1. Er7 Si16 Tb1 in P1, triclinic, (10-2) facet: ML-RPBE adsorption energy of C by RPBE 2.4 eV
2. Nb5 Pt3 in Cmmm, orthorhombic, (221) facet: an ML model of the study of adsorption in HSE06+D4 (starting from r²SCAN's structures) adsorption energy of OH by HSE06+D4 -2.1 eV
3. Ca3 Rh3 Zn8 in Immm, orthorhombic, (011) facet: ML-RPBE adsorption energy of Cl by RPBE -1.9 eV
4. Ba3InSi2Rh3 in P4/nmm, (001) surface: ML-r2SCAN meta-GGA adsorption energy of Cl by r2SCAN -2.7 eV
5. Ni15 Si24 Zn1 in P3m1, trigonal, (0001) facet: ML-r2SCAN meta-GGA adsorption energy of H by r2SCAN -0.4 eV
6. W5Ni4 in I4/mmm, (116) surface: ML-RPBE adsorption energy of C by RPBE 1.0 eV
7. La1 Mo1 O4 in I-43m, cubic, (411) facet: ML-r2SCAN meta-GGA adsorption energy of CH3 by r2SCAN 0.4 eV
8. Ag2 Ge3 Ni1 Ti1 Zn4 in P1, triclinic, (111) facet: an ML model of the study of adsorption in HSE06 (starting from r²SCAN's structures) adsorption energy of OH by HSE06 -0.9 eV
9. Ca2 Ge3 Zn6 in P-62m, hexagonal, (10-10) facet: ML-BEEF-vdW, on RPBE's structures adsorption energy of O by BEEF-vdW -1.4 eV
10. Bi5 Eu2 O12 in C2/m, monoclinic, (20-1) facet: ML-r2SCAN meta-GGA adsorption energy of H by r2SCAN -1.7 eV
11. Ho1 Ni4 Zn8 in Imm2, orthorhombic, (010) facet: ML-r2SCAN meta-GGA adsorption energy of OH by r2SCAN -1.6 eV
12. ordered Ni2In0.5Al0.5 in P4/nmm, tetragonal, (001) facet: ML-RPBE adsorption energy of H by RPBE 0.0 eV
13. As1 Hf1 Ti1 in P4/nmm, tetragonal, (001) facet: ML-RPBE adsorption energy of N by RPBE -0.6 eV
14. Ir10 Nb3 Pd5 Ti6 in P3m1, trigonal, (10-10) facet: ML-BEEF-vdW, on RPBE's structures adsorption energy of Cl by BEEF-vdW -2.0 eV
15. Ge1 Mg1 P2 in I-42d, tetragonal, (110) facet: an ML model of the study of adsorption in HSE06 (starting from r²SCAN+rVV10's structures) adsorption energy of CO by HSE06 -0.5 eV
16. Am1 Rh2 Zr1 in R-3m, rhombohedral, (10-14) facet: an ML model of the study of adsorption in HSE06+D4 (starting from r²SCAN's structures) adsorption energy of CH3 by HSE06+D4 0.1 eV